Estimates for ideal, clean interfaces

At the ML-r2SCAN+rVV10 level, Fm-3m HfB12(111) on Im-3m Mo(111) shows a work of separation of 5.59 J/m².
According to ML-r2SCAN+rVV10, Th(110) (Fm-3m) covered by LaMg2(110) (Fd-3m) has a work of separation of 2.07 J/m².
According to ML-r2SCAN+rVV10, CdS(11-20) (P63mc) covered by Pt(111) (Fm-3m) (remark: this method failed a lab check: work of separation) has a work of separation of 1.45 J/m².
According to ML-r2SCAN+rVV10, Fe3O4(100) (Fd-3m) covered by NbN(10-10) (P-6m2) has a work of separation of 2.66 J/m².
According to ML-r2SCAN+rVV10, RbPrSe2(0001) (R-3m) covered by LaAsTe(001) (Pnma) has a work of separation of 0.63 J/m².
At the ML-r2SCAN+rVV10 level, Th(111) (Fm-3m) covered by HfRu(100) (Pm-3m) shows a work of separation of 5.12 J/m².
According to ML-r2SCAN+rVV10, P-62m Pd2Si(11-21) on P63/mmc CuScO2(10-10) (remark: this method failed a lab check: work of separation) has a work of separation of 1.08 J/m².
According to ML-r2SCAN+rVV10, P6/mmm YSi2(10-11) on Im-3m W(110) has a work of separation of 3.77 J/m².
According to ML-r2SCAN+rVV10, Fm-3m Ir(111) on P4/mmm TaRu(110) has a work of separation of 6.11 J/m².
At the ML-r2SCAN+rVV10 level, HoAuSn(110) (F-43m) covered by PtGe2(110) (Pnnm) (remark: this method failed a lab check: work of separation) shows a work of separation of 1.94 J/m².
At the ML-r2SCAN+rVV10 level, Ba3SnO(110) (Pm-3m) covered by NiAl(110) (Pm-3m) shows a work of separation of 1.04 J/m².
According to ML-r2SCAN+rVV10, Cmcm ZrSi2(021) on P4/nmm TaMoN(001) has a work of separation of 1.6 J/m².
At the ML-r2SCAN+rVV10 level, Pm-3m Ni3Ge(110) on Pm-3n V3Sb(100) shows a work of separation of 4.82 J/m².
At the ML-r2SCAN+rVV10 level, YPd3(100) (Pm-3m) covered by Co(0001) (P63/mmc) shows a work of separation of 3.22 J/m².
According to ML-r2SCAN+rVV10, Cu(111) (Fm-3m) covered by TiSi2(111) (Fddd) has a work of separation of 2.64 J/m².
According to ML-r2SCAN+rVV10, Cr2AlC(0001) (P63/mmc) covered by Sb(0001) (R-3m) has a work of separation of 2.1 J/m².
At the ML-r2SCAN+rVV10 level, TaSi2(10−11) (C40 structure) with a Pt(001) overlayer (remark: this method has passed no lab check, and failed one on pairs that react) shows a work of separation of 4.93 J/m².
According to ML-r2SCAN+rVV10, Pd4Se(001) (P-421c) covered by Nb2AlC(0001) (P63/mmc) has a work of separation of 5.1 J/m².
At the ML-r2SCAN+rVV10 level, WC(11-20) (P-6m2) covered by PtGe(001) (Pnma) shows a work of separation of 3.02 J/m².
According to ML-r2SCAN+rVV10, Fm-3m Ag(110) on Pm-3m LuPd(111) has a work of separation of 2.62 J/m².
According to ML-r2SCAN+rVV10, ZrMo2O8(20-1) (C2/c) covered by BiI3(0001) (R-3) has a work of separation of 0.28 J/m².
According to ML-r2SCAN+rVV10, P42/mnm RuO2(110) on R-3m Bi2Te2Se(0001) (remark: this method failed a lab check: work of separation) has a work of separation of 0.48 J/m².
According to ML-r2SCAN+rVV10, Pna21 BiInO3(100) on F-43m InP(110) has a work of separation of 1.32 J/m².
According to ML-r2SCAN+rVV10, Gd2BiO2(001) (I4/mmm) covered by NiSi2(110) (Fm-3m) has a work of separation of 2.31 J/m².